Estimates, from a fitted model

Columns: ML-estimated average volume per atom [Å³ per atom]; ML-estimated enthalpy of formation ΔH_f [eV/atom]; ML-estimated bulk modulus B [gigapascals]; ML-estimated heat conductivity [W/(m K)]
Al6 B1 Br2 H14 N1 O2 is 12.9 -0.80 20.6 2.33
Cl9 O2 Pr4 Rb2 is 26 -2.87 34.2 0.99
R-3 Ge2Si3Se3 is 24 -0.31 31.2 5.8
ZnIH3CO4 (No. 148) is 13.7 -1.19 21.4 1.13
Al1 Cs8 Mg3 O4 is 41 -1.01 11.7 0.65
Ag7 As1 C4 O2 P2 is 16.6 0.03 55 1.10
Ba4 F4 Ga2 Mn1 Se6 is 24 -2.39 48.3 1.27
Fe2 Si2 Tb1 is 15.4 -0.61 128 14.3
P7H8Cl2O4 is 15.3 -0.60 10.2 2.59
Ba1 In1 Pd5 is 18.9 -0.53 107 27.0
Zr2InFe is 19.2 -0.32 111 12.7
Ag1 C2 N3 Na4 S2 is 18.3 -0.49 23.8 1.08
H4 K3 Li1 O26 S4 Sb4 is 12.7 -1.67 39.8 1.61
H3Rh is 6.9 0.05 85 18.7
Co4 Nb3 Zn7 is 13.8 -0.22 159 14.7
Br4 Cs2 I2 Ti1 is 37 -1.60 11.9 0.405
Na2PF7 is 13.2 -3.01 24.6 1.49
C6H6Cl2PbNO is 13.0 -0.24 14.7 1.35
K2Ba7Al6F34 is 14.3 -4.03 48.6 1.81
Fe1.95Mn0.05O3 (No. 167) is 10.1 -1.72 210 9.8
Bi2 O2 Pb1 S2 is 21 -0.85 53 0.89
ScCrH4C6NO6 is 12.2 -1.05 30.3 2.39
Ca2 N2 O12 Si6 Sr1 is 12.3 -3.01 93 2.45
Gd3Fe4Si4 is 17.0 -0.60 105 7.3
S4 Sb2 Sr1 is 26 -0.88 28.6 0.96
K2Mo9O11 is 13.2 -1.72 104 8.1
Fd-3m Hf4In2O is 18.7 -1.03 141 4.17
Nd1 O2 P1 Ti1 is 15.0 -2.85 123 2.69
Ag2 C4 N4 O4 Zn1 is 15.4 -0.40 19.5 1.22
Dy2 Ga1 is 26 -0.56 61 4.86
Ag1 Be2 Cl9 Pb2 is 25 -1.32 23.6 0.470
Pr3Au0.97Nd0.03O6 is 15.1 -2.89 137 2.04